Rough figures, taken from calculations and perturbed at random.

For the 4H-SiC/a-YO$_{1.09}$N$_{0.27}$ interface (remark: a learned potential made the glass), approximate r2SCAN with hybrid band edges gives the hole injection barrier as about 0.63 eV.
Next is the 4H-SiC/a-Tm$_{0.9}$Mg$_{0.1}$O$_{1.45}$ interface (remark: a learned potential made the glass; this method failed a lab check: barrier for electrons; 4f levels left out), where approximate r2SCAN with hybrid band edges puts the electron injection barrier at about 0.4 eV.
Within approximate r2SCAN, the substitutional impurity energy on the gallium site in the second atomic plane of Al$_{0.25}$Ga$_{0.75}$As, referenced to the principal interface site for Si replacing Al or Ga at the interface of Al$_{0.25}$Ga$_{0.75}$As grown on GaAs(001) (sheet concentration of 1.56×10¹⁴ atoms/cm²) comes to 0.00 eV.
Estimated transition level ε(2+/+) measured from the VBM for Al on La's site next to Zr on La's site in hexagonal La2O3 (P-3m1) (remark: the host may rearrange around Al_La–Zr_La(+2)) (approximate HSE06): about 0.32 eV.
Here the pair binding energy for n-type limit, E$_F$ = E$_c$ (positive if bound) for the (H$_{i}$ + N$_{S}$) complex in molybdenite (MoS$_2$) (P6$_3$/mmc) is given by approximate HSE06 as about 2.32 eV.
The approximate r2SCAN+rVV10 with HSE06 band edges CBO (Sb$_2$Te$_3$ relative to MgPSe$_3$) for Sb2Te3 on MgPSe3 is -0.91 eV.
Going by approximate r2SCAN, the acceptor ionization energy (0/-) for the (H$_{i}$ + Pd$_{Si}$) complex in Si-I should be about 0.36 eV.
Within the approximate HSE06 approximation, the pair binding energy for neutral pair from neutral constituents (positive if bound) for the (Mn$_{i}$ + Ga$_{Si}$) complex in diamond cubic Si (Fd-3m) takes the value about 1.63 eV.
If you need the VBO (HfO$_2$ relative to Cs$_2$P$_3$) for a Pca2$_1$ HfO$_2$(110)/Fmmm Cs$_2$P$_3$(100) junction, approximate r2SCAN+rVV10 with HSE06 band edges gives -3.2 eV.
The short answer is that the approximate HSE06 segregation energy from bulk In$_{0.5}$Ga$_{0.5}$P for Cd in place of Al, Ga or In at the interface of In0.5Al0.5P on In0.5Ga0.5P(001) (1.55×10¹⁴ per cm²) is 0.02 eV.
Note on the (As$_{N}$ + Al$_{Ga}$) complex in wurtzite GaN (P6$_3$mc): pair binding energy for neutral pair from neutral constituents (positive if bound) with approximate HSE06 is about -0.08 eV.
If approximate r2SCAN is used for zinc interstitial migration in ordered ferroelectric Hf$_{0.5}$Zr$_{0.5}$O$_2$ (Pc, q = 0), the resulting upper-bound migration energy E$_m$ parallel to the (0 1 0) plane is about 1.75 eV.
For the GaSb/ZnTe heterojunction on GaSb(110), the VBO (GaSb relative to ZnTe) expected from approximate HSE06 + SOC is about 0.82 eV.
Within the approximate PBE0 approximation, the transition level ε(3-/7-) measured from the VBM for the (O$_{N}$ + C$_{Si}$) complex in beta-Si$_3$N$_4$ (P6$_3$/m) (remark: some electrons of C_Si–O_N(-3) may be the host's own; C_Si–O_N(-7) can rearrange into a lower defect; the host may rearrange around C_Si–O_N(-7); C_Si–O_N(-7) may not be converged; some electrons of C_Si–O_N(-7) may be the host's own) takes the value 6.28 eV.
Note on BaSnF6(10-10) deposited on Si(100): separation work with approximate r2SCAN+rVV10 is about 0.8 J/m².
As for the PbZr$_{0.5}$Sn$_{0.5}$O$_3$/Ca$_{0.5}$Pb$_{0.5}$Zr$_{0.5}$Hf$_{0.5}$O$_3$ heterojunction on Ba$_{0.5}$Ca$_{0.5}$Zr$_{0.75}$Ti$_{0.25}$O$_3$(001), the VBO (PbZr$_{0.5}$Sn$_{0.5}$O$_3$ relative to Ca$_{0.5}$Pb$_{0.5}$Zr$_{0.5}$Hf$_{0.5}$O$_3$) with approximate dielectric-dependent hybrid + SOC comes out at -0.39 eV.
We consider a Pm-3m Ca$_3$PN(110)/P-4m2 HgCdTe$_2$(100) [zincblende (110)] junction, for which the approximate r2SCAN+rVV10 with HSE06 band edges VBO (Ca$_3$PN relative to HgCdTe$_2$) is about 0.7 eV.
The short answer is that the approximate r2SCAN+rVV10 with HSE06 band edges VBO (Sr$_3$SiO relative to ZrO$_2$) for a Pnma Sr$_3$SiO(100)/Fm-3m ZrO$_2$(110) junction is 3.79 eV.
